Compound & Symmetry & Case & Theory & Result \\
\hline
Zn5Ga3MoRh9 & C2/m & - & ML-r2SCAN meta-GGA & lattice vibrational free energy at 200 K 9.9 meV/atom \\
Ge8H7I3O3 & No. 9 & - & ML-r2SCAN+rVV10 shifted to the HSE06 gap & predicted E_onset − E_g 0.121 eV \\
Al6In2WN10 & No. 36 & at 300 K & ML-r2SCAN meta-GGA & constant-volume volumetric heat capacity ρc_v 2.30 MJ/(m³ K) \\
Co(0001)/HfO2(111) (baddeleyite structure) & - & - & ML-r2SCAN+rVV10 & interface distance d_int 1.55 angstrom \\